Surrogate-model predictions

estimated HSE run on baddeleyite-type HfO2, interstitial Ni adjacent to a Lu atom occupying a Hf lattice site finished: binding energy (isolated defects minus complex) for neutral defects = 3.28 eV
ML-HSE run on 4H-SiC, interstitial Na adjacent to a Si-site vacancy finished: binding energy (isolated defects minus complex) for V_Si^-2 + Na_i^+1 -> (V_Si–Na_i)^-1 = 2.67 eV